Neural-network predictions for real and hypothetical materials.

## Y5RuPt2 (space group Pbam)
ML-DFT-r2SCAN results
plasma frequency ωp: 2.26 eV

## monoclinic AgCs2In3Te6 (space group C2/c), (100) surface plane
ML-r²SCAN+rVV10 results
ionization potential: 4.33 eV

## amorphous Zn32As28W20Ag20 oxide
ML-r²SCAN+rVV10 results
remark: a learned potential made the glass
ΔE_form: -1.67 eV per atom

## glassy Al0.55Si0.26Ta0.1Y0.09O1.73
ML-DFT-r2SCAN results
remark: a learned potential made the glass
energy of formation per atom: -3.10 eV per atom

## trigonal GaO4Sn (space group P3121)
ML-DFT-r2SCAN results
estimated band-gap energy: 2.07 eV

## orthorhombic BKNa2O3 (space group Pmmn), N_O defect
ML-r²SCAN with HSE06 band edges results
remark: further charges may be stable
transition level ε(0/+) measured from the VBM: 0.01 eV

## tetragonal Al4Ni15Pt (space group P4/mmm), (001) surface plane
ML-DFT-r2SCAN results
r²SCAN adsorption energy of OH: -0.51 eV

## V(110) on YAlO3(010) (orthorhombic perovskite structure)
ML-r²SCAN+rVV10 with HSE06 band edges results
Ec − EF at the interface: 3.25 eV

## monoclinic I5Na6 (space group C2/m)
ML-r²SCAN+rVV10 results
remark: without LO-TO splitting
highest Γ-point phonon frequency: 171 1/cm

## KNbO3/KTa0.75Nb0.25O3 on BaZr0.75Ti0.25O3(001)
an ML model of a dielectric-dependent hybrid + spin-orbit coupling results
remark: this method failed a lab check
conduction-band offset (KTa0.75Nb0.25O3 minus KNbO3): 0.37 eV

## glassy In0.84Hf0.16O1.58
ML-r²SCAN with HSE06's shift results
remark: a learned potential made the glass; this method failed a lab check
estimated Tauc band gap: 2.47 eV

## Ru4IrNi4 (space group P63/mmc), (0001) surface
an ML model of the study of adsorption in HSE06 (starting from r²SCAN's structures) results
ΔE_ads(OH) at the HSE06 level: -0.07 eV